Q: What does ML-DFT (r2SCAN) give for CuGeAsTe in #29?
A: The hole mass is 0.41 m_e.